Estimates for ideal, clean interfaces

Formula & Theory & Remark & Work of separation [J/m²] \\
\hline
BaF2 (110) (Fm-3m) deposited on La2Zr2O7 (110) (Fd-3m) & estimated r²SCAN+rVV10 & - & 0.66 \\
RbAgO (101) (I4/mmm) deposited on SrSb2O6 (10-11) (P-31m) & estimated r²SCAN+rVV10 & - & 0.75 \\
ZrTe (10-10) (P-6m2) deposited on Rb2PtS2 (011) (Immm) & estimated r²SCAN+rVV10 & this method failed a lab check: work of separation & 0.36 \\
CuAl (001) (C2/m) deposited on TbAs (100) (Fm-3m) & estimated r²SCAN+rVV10 & - & 1.74 \\
LaMg (100) (Pm-3m) deposited on Ti2InN (0001) (P63/mmc) & estimated r²SCAN+rVV10 & - & 2.38 \\
Ga (100) (Cmce) deposited on LaRh (001) (Cmcm) & estimated r²SCAN+rVV10 & - & 2.39 \\
Fd-3m HfMo2(110) on P6/mmm LaCu2(0001) & estimated r²SCAN+rVV10 & - & 3.88 \\
ZrIr3 (100) (Pm-3m) deposited on ZnSe (110) (F-43m) & estimated r²SCAN+rVV10 & this method failed a lab check: work of separation & 2.13 \\
ZrTe (11-20) (P-6m2) deposited on SnTe (100) (Fm-3m) & estimated r²SCAN+rVV10 & this method failed a lab check: work of separation & 1.2 \\
AlB2 (0001) (P6/mmm) deposited on Ca (111) (Fm-3m) & estimated r²SCAN+rVV10 & - & 2.67 \\
Nb3Ge (110) (Pm-3n) deposited on Bi2Ru2O7 (110) (Fd-3m) & estimated r²SCAN+rVV10 & - & 5.2 \\
SnSe2 (0001) (P-3m1) deposited on Sr4As2O (001) (I4/mmm) & estimated r²SCAN+rVV10 & - & 0.73 \\
Sr (0001) (P63/mmc) deposited on BaMg2Sb2 (0001) (P-3m1) & estimated r²SCAN+rVV10 & this method failed a lab check: work of separation & 0.9 \\
Fm-3m ScB12(111) on Fm-3m PaN(111) & estimated r²SCAN+rVV10 & - & 5.36 \\
CuAu (110) (P4/mmm) deposited on Nb (110) (Im-3m) & estimated r²SCAN+rVV10 & - & 4.01 \\
P4/nmm Ta2Se(001) on Fm-3m HoS(100) & estimated r²SCAN+rVV10 & - & 0.82 \\